According to ML-HSE06 hybrid DFT, Sr₄N₂S(130) [Cmcm] (from the bulk band edges) has an ionization potential of 3.0 eV.